Approximate values from a learned model for materials that may not exist (not first-principles results):

crystal	functional	remark	work of interfacial separation [J/m2]
cubic CdSe(110) covered by cubic ScAl3(100)	ML-r²SCAN+rVV10	this method failed a lab check	1.16
α-W(110) covered by cubic NdSe(100), lattice match 2	ML-r²SCAN+rVV10	this method failed a lab check	2.10